Approximate values from a learned model (not simulated directly)

formula & space group & system & theory & remark & result \\
\hline
melt-quenched amorphous In18.5Ti14.3Al2.3Zn2.6O62.3 & - & - & ML-r2SCAN+rVV10 & a learned potential made the glass & density 5.55 g/cm³ \\
interface of In0.125Al0.25Ga0.625Sb with ZnTe, (001) orientation, at the in-plane lattice constant of InAs0.625P0.375 & - & - & ML-HSE06+SOC & this method failed a lab check & electron barrier from the first layer into the second 0.39 eV \\
CoAl(110) deposited on GeO2(100) (rutile type) & - & - & ML-r2SCAN+rVV10 with HSE06 band edges & - & electron barrier 0.13 eV \\
Ag3AsS4(010) with a SnSe(100) [Pnma] overlayer & - & - & ML-r2SCAN+rVV10 with HSE06 band edges & - & valence offset (film less substrate) 1.09 eV \\
AlSiSe3 & No. 162 & C atom occupying a Se lattice site & ML-r2SCAN+rVV10 with HSE06 band edges & further charges may be stable & transition level above valence band (0/-1) 1.11 eV \\
Zn3Al2Ca & No. 191 & - & ML-r2SCAN meta-GGA & - & resistivity at 300 K 13.4 μΩ cm \\
Pt(Nb) alloy at 600 K & - & - & ML-r2SCAN meta-GGA & - & free energy of segregation to grain boundaries -0.07 eV \\
Gd3ONS2 & C2/m & Gd vacancy & ML-r2SCAN with HSE06 band edges & further charges may be stable & transition level above valence band (+1/0) 1.13 eV \\
GaInZnO4 & No. 160 & I atom occupying an O lattice site & ML-r2SCAN with HSE06 band edges & further charges may be stable & transition level above valence band (+1/0) 2.99 eV \\
Dy2Ge3O9 & No. 199 & - & ML-r2SCAN meta-GGA & - & electronic permittivity 3.53 \\
amorphous Se22Sb16S62 & - & - & an ML model of a learned potential & - & density 3.34 g/cm³ \\
AlN(11-20) with a GeSe(001) overlayer & - & - & ML-r2SCAN+rVV10 & this method failed a lab check & work of separation 0.85 J/m² \\